Rough figures, taken from calculations and perturbed at random.

The approximate r2SCAN (VASP, cutoff ev: 450, mesh ang: 32) result for the grain boundary segregation energy per defect of a Σ19(331) CSL boundary in Co with N solute in interstitial void 1 is -0.64 eV.
In the approximate r2SCAN (Ansatz, on a learned potential's structure, mesh ang: 32) description of a Σ11(113) grain boundary in copper with sulfur replacing the host atom at the small-volume site, the grain boundary segregation energy per defect is about 0.32 eV.
The grain boundary segregation energy per defect for a (11-22) boundary between ruthenium grains with interstitial carbon impurities in cavities 2 and 3, according to approximate r2SCAN (VASP, on a learned potential's structure, cutoff ev: 450, mesh ang: 32, semicore: True), is about -1.00 eV.
For a system consisting of a Σ3(112) grain boundary in Mo with O in hole 1, the approximate r2SCAN (Ansatz, on a learned potential's structure, mesh ang: 32) grain boundary segregation energy per defect is about -1.36 eV.
The approximate HSE06 (VASP, on a learned potential's structure, coarse mesh) functional places the grain boundary segregation energy per defect for a Σ11(113) GB in Mo with interstitial C at site 2 at -1.95 eV.
The grain boundary segregation energy per defect for a Σ11(113) GB in Cu with interstitial C at site 1 and substitutional C and P at the expanded and compressed sites, respectively (3× supercell), according to approximate r²SCAN, is -0.42 eV.
For a system consisting of W Σ3(111) with S_W at the tight GB site (2× cell), the approximate r²SCAN grain boundary segregation energy per defect is -2.70 eV.
In the approximate r2SCAN (Ansatz, on a learned potential's structure, mesh ang: 32) description of a (11-22) grain boundary in Ru with its roomy atom taken out and its tight atom taken out, the grain boundary segregation energy per defect is about -2.02 eV.
Property: grain boundary segregation energy per defect; system: a Σ3(111) twin boundary in Rh with P occupying interstitial position 1; approximate r²SCAN value: -0.25 eV.
For the C-segregated Σ3(112) Cu GB (2-fold cell, interstitial site 1), the approximate r2SCAN (Ansatz, relaxing) grain boundary segregation energy per defect is about -1.03 eV.
In the case of a Σ5(210) grain boundary in Cu with P for its tight atom, in a 2-fold cell, the grain boundary segregation energy per defect from approximate r2SCAN (VASP, on a learned potential's structure, cutoff ev: 450, mesh ang: 32) is about -0.8 eV.
